A fitted model's guesses for materials that may not exist.

When a dilute Ca solute in Cr in Im-3m is calculated with ML-r2SCAN meta-GGA, the enthalpy of solution from the pure element is 3.74 eV.
When LiAgAt2 in P3m1 (temperature: 300) is calculated with ML-r²SCAN+rVV10, the directionally averaged lattice thermal conductivity κ_l at 300 K for a monoisotopic composition (Peierls–Boltzmann equation, r2SCAN) is 0.63 W m-1 K-1.
We ran ML-r2SCAN meta-GGA on CaAu4Ge2 in C2/m and found that its predicted band gap is 0.00 eV.
When NaB3SeO7 in P21/c is calculated with ML-r2SCAN meta-GGA, the conduction-band effective mass is 6.4 m_e.
We ran ML-r2SCAN meta-GGA on Sc5Fe4Pd in C2/m and found that its ΔE_f is -0.15 eV/atom.
When a Li-for-Be substitution (Li_Be) in ordered BeS0.6Se0.4 in I-4m2 is calculated with ML-r²SCAN with HSE06 band edges (remark: further charges may be stable), the acceptor ionization energy (−/0) is 0.51 eV.
We ran ML-r²SCAN+rVV10 on In2NiSnI6 in P-1 and found that its valence-band hole effective mass is 0.66 m_e.
When P-6m2 GaSe(0001) on Cmc21 Rb2S3(010) is calculated with ML-r²SCAN+rVV10 (remark: this method failed a lab check), the work per unit area to separate the interface into two free surfaces is 0.25 J m⁻².
When a ZnMo electrode on a-HfO2 is calculated with ML-r2SCAN meta-GGA (remark: a learned potential made the glass; this method failed a lab check), the effective work function is 3.82 eV.
When Rh3Sc2In6Al13O36 in Cm is calculated with ML-r2SCAN meta-GGA, the predicted band gap is 2.11 eV.
We ran ML-HSE06 on a learned potential's paths on La vacancy (V_La) diffusion in La2Si2O7 in P21/c (ion charge: 3, path: the easiest) and found that its activation energy for migration is 2.16 eV.
We ran ML-HSE06 + SOC on the In0.25Ga0.75P0.9375Sb0.0625/AlAs1−xPx (x = 0.4375) interface (substrate: Ge(110)) (remark: this method failed a lab check) and found that its valence band offset ΔE_v (positive if lower in AlAs0.5625P0.4375) is 0.45 eV.